Predictions of a model fitted to DFT for real and hypothetical materials (not simulated directly)

Calculations on a (110) slab of GaSnTaO₆ in P4₂nm with ML-r2SCAN+rVV10 yield an ionization potential of 7.79 eV.
Calculations on the (0001) surface of Ca3MoS3 in P63/m with ML-r²SCAN yield an ionization potential of 3.52 eV.
With ML-r2SCAN+rVV10, we obtain for a (210) slab of Mg₂Sn₃Se₅S₃ in P2₁3 an ionization potential of 5.91 eV.
With ML-r2SCAN+rVV10, we obtain for a (100) slab of MgS₂ in Pa3̄ an ionization potential of 5.88 eV.
With ML-r²SCAN, we obtain for a (110) slab of Zn₁₆Al₁₆O₁₅N₁₆Se in Cm an ionization potential of 5.56 eV.
Calculations on a (011) slab of Li₂O₃ in Pnma with ML-r2SCAN+rVV10 yield an ionization potential of 4.39 eV.
Calculations on a (013) slab of LaNiO₃ in P2₁/m with ML-r²SCAN yield an ionization potential of 5.18 eV.
Calculations on the (100) surface of PbS2 in Pa-3 with ML-r2SCAN+rVV10 yield an ionization potential of 4.52 eV.
With ML-r²SCAN, we obtain for a (101̄4) slab of LiSrSb in P6₃/mmc an ionization potential of 3.67 eV.
Calculations on a (101̄) slab of CuWO₄ in C2/c with ML-r²SCAN yield an ionization potential of 7.49 eV.
Calculations on a (101) slab of Cs₂AsTe₃ in P2₁/c with ML-r2SCAN+rVV10 yield an ionization potential of 3.93 eV.
Calculations on a (100) slab of ZrAs₂O₇ in C2 with ML-r²SCAN yield an ionization potential of 8.60 eV.
Calculations on a (010) slab of MgInCoTe₂Se₂ in P1̄ with ML-r2SCAN+rVV10 yield an ionization potential of 5.33 eV.
With ML-r²SCAN, we obtain for a (001) slab of KYZrO₄ in P4̄2₁m an ionization potential of 3.93 eV.
Calculations on a (100) slab of Gd₃SiON₃H₂ in Cmc2₁ with ML-r²SCAN yield an ionization potential of 3.91 eV.
Calculations on a (110) slab of LiTiNbO₅ in Pnma with ML-r²SCAN yield an ionization potential of 7.05 eV.